Q: What does ML-r2SCAN give for LaMg2Rh2 (space group No. 127)?
A: The ρ_0 × λ is 20.8 ×10⁻¹⁶ Ω m².

Task: estimate the ML-r2SCAN result for Y2Ga3Rh (space group No. 8).
Answer: ρ_0 × λ 19.0 ×10⁻¹⁶ Ω m²